Q: What does ML-r2SCAN give for the (010) face of VGaGe (Cmcm, No. 63)?
A: The work function is 4.32 eV.

Task: estimate the ML-r2SCAN result for the (323) surface of La3Bi2Se (Immm).
Answer: work function 3.06 eV

Task: estimate the ML-HSE06 + spin-orbit coupling result for InAs0.4375P0.5625/In0.3125Al0.6875As0.75P0.25 on GaSb(001) (remark: this method failed a lab check).
Answer: electron barrier from the first layer into the second 0.64 eV

Q: What does ML-r2SCAN give for YZr2SiGe4 (Pnma)?
A: The mean linear thermal expansion at 300 K is 10.9 ppm/K.

Task: estimate the ML-r2SCAN with HSE06 band edges result for a Co_i center in CoVO4 (P-1, No. 2) (remark: further charges may be stable).
Answer: transition level above valence band (+1/0) 2.50 eV

Task: estimate the ML-HSE06 result for the (010) face of CsNaLiBr3 (Cmcm, No. 63) (from the bulk band edges).
Answer: ionization energy 6.26 eV

Task: estimate the ML-HSE06 result for the (101) face of Sr5B4TeO14 (P4/mnc, No. 128) (from the bulk band edges).
Answer: ionization energy 6.72 eV

Task: estimate the ML-r2SCAN+rVV10 result for Ta3TiTe6 (2L) (remark: this method failed a lab check).
Answer: work of separation 0.379 J/m²

Q: What does ML-r2SCAN+rVV10 give for P6_3/mmc RhTe (10-10) on top of Pm-3m SrZrO3 (100) (remark: this method failed a lab check)?
A: The work of separation is 0.51 J/m².

Task: estimate the ML-r2SCAN result for copper containing dissolved titanium at 400 kelvin.
Answer: free energy of segregation to grain boundaries -0.48 eV

Task: estimate the ML-PBEsol result for LaHo2N3 (P-3m1) (remark: 4f levels left out).
Answer: predicted band gap 0.06 eV

Task: estimate the ML-PBEsol result for the (321) surface of PaPb3 (Pm-3m).
Answer: work function 3.81 eV